Predictions of a model fitted to DFT for possibly hypothetical materials

With ML-r²SCAN, we obtain for WNi<sub>2</sub>C<sub>2</sub> in Cmmm, No. 65 a largest atomic moment of 0.356 μB.

With ML-r²SCAN, we obtain for Gd<sub>8</sub>W<sub>7</sub>O<sub>24</sub> in P-1, No. 2 a largest atomic moment of 7.0 μB.